{"formula": "non-crystalline In–Sn–Mg–O (23.1 at.% In, 12.5 at.% Sn, 2.3 at.% Mg and 62 at.% O)", "xc": "ML-r²SCAN+rVV10", "remark": "a learned potential made the glass", "density ρ [g/cm3]": 6.64}